Rough figures, taken from calculations and perturbed at random.

Modelling the Mo impurity in Ag at T = 850 K with approximate r2SCAN, one finds that the intergranular segregation free energy is about -0.12 eV.
Turning to interstitial Cu at the Si/Si0.75Ge0.25(001) interface (incorporated dose: 1.66x10^14 at/cm2) (remark: the alloy is an ordered stand-in), the approximate HSE06 dopant energy in bulk Si relative to bulk Si0.75Ge0.25 amounts to -0.18 eV.
The approximate r2SCAN value of the (0/-) CTL above the VBM for the P_Si-Zn_Si associate in Si-I is 0.04 eV.
With approximate r2SCAN, the energy of the highest saddle point for an impurity jump for Te migration by the vacancy mechanism in Ge (Fd-3m, diamond-cubic, on Ge's site, paired with a vacancy of Ge, charge -2) is 0.27 eV.
Density functional theory with approximate HSE06 + SOC puts the conduction band offset Ec(second layer) − Ec(first layer) for the InP/InxAl1−xAs (x = 0.625) heterojunction (substrate: InP(001)) at about -0.29 eV.
